Estimates, from a fitted model

# ML-estimated Young's modulus E [gigapascals]; ML-estimated highest zone-centre phonon frequency [cm⁻¹]; ML-estimated volume per atom [Å³]; ML-estimated Debye temperature [K]; ML-estimated melting temperature T_m [kelvin]
NaBa4(BAs2)3: 46, 924, 27.9, 203, 1307
CH16S3N7: 14, 3521, 9.85, 279, 339
In0.75Al2.1785Ni2.0495Fe0.022: 200, 357, 14.49, 457, 1445
Fe3.45Ge0.55N0.86: 200, 606, 10.90, 410, 1319
TiSiSn: 190, 366, 17.40, 438, 1503
HfZrMoNbC4: 440, 694, 11.66, 658, 3117
Si2AlB4: 230, 933, 11.38, 821, 1443
Si2Br: 44, 528, 24.8, 265, 933